Machine-learning estimates, not calculations

surrogate r²SCAN+rVV10 run on P63mc MgTe(11-20) on P4/nmm TmOI(001) finished: separation work = 0.2 J/m2
surrogate r²SCAN+rVV10 run on cubic PbS(110) with a cubic TbMg(110) overlayer (remark: this method failed a lab check: work of separation) finished: separation work = 1.9 J/m2
surrogate r²SCAN+rVV10 run on P63/mmc MnAs(10-10) on Cmcm ScGe2(001) finished: separation work = 1.5 J/m2
surrogate r²SCAN+rVV10 run on C2/c Cu6Sn5(100) on Immm CsS(101) (remark: this method failed a lab check: work of separation) finished: separation work = 0.8 J/m2